Compound	Space group	Method	Remark	Result
ZnLu2O4	Pnma	ML-r2SCAN	-	high-frequency relative permittivity 3.8
amorphous Si74Mg26 oxynitride with 14% N	-	ML-r²SCAN+rVV10	a learned potential made the glass	E 98 GPa
Nb3Ga deposited on diamond(001)	-	ML-r2SCAN	-	interfacial energy σ 3.5 J/m²
Au3Sr2(021) surface	Cmcm	ML-r2SCAN	-	work function 2.9 eV
NbSmB4	P6/mmm	ML-r2SCAN	without LO-TO splitting	highest-frequency Γ mode without LO–TO splitting 783 1/cm
glassy SiO2-BaO-HfO2 (molar ratio 41:30:29)	-	ML-r²SCAN+rVV10	a learned potential made the glass	dens. 5.2 g cm⁻³
SmTi11Bi7O34	P63mc	ML-r2SCAN	-	ε∞ (r2SCAN) 6.1
Zr2NbZnC2	C2	ML-r2SCAN	-	modulus of rigidity 92 GPa
amorphous P0.9Al0.1O2.4 on 4H-SiC	-	ML-r²SCAN with hybrid band edges	a learned potential made the glass; this method failed a lab check	conduction band step from 4H-SiC to P0.9Al0.1O2.4 4.5 eV
Bi2FeO(SO3)2Cl3	P21/m	ML-r²SCAN+U+rVV10 and HSE06	-	high-frequency relative permittivity 4.3
Nb5Ge3(110) (I4/mcm)/LiBr(100) (Fm-3m) Schottky contact	-	ML-r²SCAN+rVV10 with HSE06 band edges	this method failed a lab check	ΦBn 2.1 eV
NbBr4	C2/m	ML-r²SCAN and r²SCAN+rVV10	-	high-frequency relative permittivity 5.3